Estimated by a model fitted to DFT

film of ScS (100) [Fm-3m] on SiO2 (001) [P41212] / ML-r2SCAN+rVV10 (remark: this method failed a lab check: work of separation) / ideal work of separation (W_sep) 2 J/m2
film of TaSi2 (10-11) [P6422] on MgTe (10-10) [P63mc] / ML-r2SCAN+rVV10 (remark: this method failed a lab check: work of separation) / ideal work of separation (W_sep) 1 J/m2
Cmc21 MoP2(010) on R-3c Al2O3(01-12) / ML-r2SCAN+rVV10 (remark: this method failed a lab check: work of separation) / ideal work of separation (W_sep) 0.7 J/m2
film of Co (10-11) [P63/mmc] on CaCd2Sb2 (10-11) [P-3m1] / ML-r2SCAN+rVV10 (remark: this method failed a lab check: work of separation) / ideal work of separation (W_sep) 1.7 J/m2
film of InN (11-20) [P63mc] on Ba2SnO4 (001) [I4/mmm] / ML-r2SCAN+rVV10 / ideal work of separation (W_sep) 1.6 J/m2
film of Ni3N (10-11) [P6322] on HfRu (110) [Pm-3m] / ML-r2SCAN+rVV10 / ideal work of separation (W_sep) 4.4 J/m2
film of Ti8Se3 (20-1) [C2/m] on Ca4As2O (001) [I4/mmm] / ML-r2SCAN+rVV10 (remark: this method failed a lab check: work of separation) / ideal work of separation (W_sep) 1.5 J/m2
film of CuInTe2 (001) [I-42d] on CaSe (100) [Fm-3m] / ML-r2SCAN+rVV10 / ideal work of separation (W_sep) 0.3 J/m2
film of NbSe3 (10-1) [P21/m] on CuInSe2 (101) [I-42d] / ML-r2SCAN+rVV10 (remark: this method failed a lab check: work of separation) / ideal work of separation (W_sep) 0.3 J/m2
film of CaIn2P2 (10-10) [P63/mmc] on Ba3V2O8 (01-12) [R-3m] / ML-r2SCAN+rVV10 / ideal work of separation (W_sep) 0.5 J/m2
film of Ti5Si3 (0001) [P63/mcm] on ZnS (10-10) [P63mc] [4H polytype] / ML-r2SCAN+rVV10 (remark: this method failed a lab check: work of separation) / ideal work of separation (W_sep) 1.8 J/m2
film of V3S (100) [I-42m] on Ba5Sb4 (100) [Cmce] / ML-r2SCAN+rVV10 (remark: this method failed a lab check: work of separation) / ideal work of separation (W_sep) 1.8 J/m2